Surrogate-model predictions for real and hypothetical materials.

ML-r²SCAN gives a (11-20) slab of Ta₂₅SiS₄₉ (No. 160) a ΔE_H₂O* (r2SCAN) of -1.33 eV.
ML-r²SCAN gives Cr₃Tc deposited on amorphous ZrO₂ (remark: a learned potential made the glass; this method failed a lab check) a WF_eff of 4.13 eV.
ML-r²SCAN gives a (0001) slab of Y₃Hf₄N₈ (No. 166) a work function Φ of 5.66 eV.
ML-r²SCAN gives a-SiYScON (32.2 at.% Si, 2.9 at.% Y, 1.1 at.% Sc, 51.1 at.% O and 12.8 at.% N) (remark: a learned potential made the glass) a predicted E_g including tail states of 3.67 eV.
ML-r²SCAN predicts that Ba₆CaMg₂Sn₉ (No. 160) has a formation enthalpy of -0.69 eV/atom.
ML-DD-RSH-CAM predicts that an interstitial hydrogen atom in CaAgSb (No. 62) (remark: further charges may be stable) has a (0/-1) CTL above the VBM of 0.00 eV.
ML-HSE06 on a learned potential's paths predicts that Mg migration by the vacancy mechanism in MgGeO3 (R-3) (charge: 2, path: the easiest) has an activation energy for migration of 1.15 eV.
ML-r²SCAN+rVV10 with HSE06 band edges gives CaB₂O₄(001) on GaP(110) a band offset VBM(CaB₂O₄) − VBM(GaP) of -2.88 eV.
ML-r²SCAN predicts that DyNiGe₂ (No. 71) has a formation enthalpy of -0.74 eV/atom.
ML-r²SCAN predicts that CsSnBi (No. 186) has an electronic part of the relative permittivity at the r²SCAN level of 14.6.
ML-r²SCAN+rVV10 with HSE06 band edges predicts that the Hf(0001)/orthorhombic BaTiO₃(010) interface (remark: this method failed a lab check) has an electron injection barrier of 0.12 eV.
ML-HSE06 predicts that interstitial Cu in TbCuS2 (P21/c) (remark: further charges may be stable; 4f levels left out) has a (+1/0) CTL above the VBM of 2.19 eV.
ML-r²SCAN+rVV10 gives PtGe(011)/rhombohedral GeTe(11-20) (remark: this method failed a lab check) a separation work of 0.96 J/m2.
ML-r²SCAN+rVV10 predicts that BaBi2S4 (Cmcm) has a m_e* of 0.29 m_e.
ML-r²SCAN predicts that Ge₂ON₂ (No. 38) has a m_e* of 0.35 m_e.
ML-r²SCAN+U predicts that Ni₂FeV₃(AsO₄)₆ (No. 1) has a hole eff. mass of 23.9 m_e.